At the ML-r2SCAN + spin-orbit coupling level, GaCa₂SbS₅ (Pnma, No. 62) shows a CB spin splitting of 0.0 meV.

According to ML-r2SCAN+rVV10, Y₅Sb₄As (I4/mmm, No. 139) has a cell volume per atom of 28.7 Å³/atom.

At the ML-r2SCAN+rVV10 level, C₆Na₁₁ClBrO₂Rh (P-1, No. 2) shows an electron effective mass for density of states calculations of 2.47 m_e.

At the ML-r2SCAN+rVV10 level, C₂₆H₂₄I₂CoTa₄O₈ (P-1, No. 2) shows a splitting between the top valence band and the next same-spin band of 0.101 eV.

According to ML-DFT-r2SCAN, Y4Ga5Co6Cu5 (Ibam) has a Curie–Weiss θ of 338 K.

According to ML-DFT-r2SCAN, Ga₇BP₈ (F-43m, No. 216) has a magnetic moment of 0.000 μ_B/atom.

At the ML-DFT-r2SCAN level, Ba2Pt2InTe3 (Cm) shows an optical reflectivity R at 633 nm of 33.9 %.

According to ML-r2SCAN+rVV10 shifted to the HSE06 gap, Si₄H₂O₄N₂ (P2₁/c, No. 14) has an absorption coefficient at 589 nm from direct transitions of 0.0 per μm.

At the ML-DFT-r2SCAN level, La2Hf2CuSi4Ni3 (C222) shows an ε″ (interband, 2 eV) of 17.7.

At the ML-r2SCAN+rVV10 shifted to the HSE06 gap level, Ba₂IBrF₂ (P4mm, No. 99) shows an ordinary refractive index at 589 nm of 1.87.

According to ML-r2SCAN shifted to the HSE06 gap, Zr₃Li₄O₈ (P2/c, No. 13) has a double refraction for 589 nm light of 0.075.

According to ML-r2SCAN+rVV10, Bi₂S₃ (C2/m, No. 12) has a highest Γ-point LO phonon wavenumber of 292 cm-1.

At the ML-DFT-r2SCAN level, Be3P2 (P42/nmc) shows an electron effective mass along [001] of 0.61 m_e.

At the ML-DFT-r2SCAN level, Re₂Ba₃O₉ (R-3c, No. 167) shows a highest phonon frequency ω_max of 811 cm-1.

At the ML-r2SCAN shifted to the HSE06 gap level, LaH₆P₃O₁₂ (R3c, No. 161) shows a long-wavelength limit of the optical refractive index n∞ of 1.506.

At the ML-DFT-r2SCAN level, Ag₃CoHf₆Sb₂As₂ (Fddd, No. 70) shows a ΔEf with SOC of -0.47 eV per atom.